Approximate values from a learned model for possibly hypothetical materials (not simulated directly)

ML-r2SCAN predicts that Sc₂Pt₆Ga (C2/m, monoclinic) has a ρ_calc of 15.1 g cm⁻³.
ML-r2SCAN+U and HSE06 predicts that FeSiSbO6 (P42nm) has a magnitude of the hydrostatic piezoelectric coefficient dh of 0.20 pC/N.